Estimated by a model fitted to DFT

Task: estimate the ML-predicted HSE06 result for Hf on Ga's site next to interstitial O in wurtzite GaN (P63mc).
Answer: charge-conserving binding energy for Hf_Ga(+1) + O_i(-2) → Hf_Ga–O_i(-1) 1.67 eV

Task: estimate the ML-estimated HSE06 result for the Cu_Hf-Ni_i complex in monoclinic HfO2.
Answer: complex binding energy with E_F at mid-gap 2.15 eV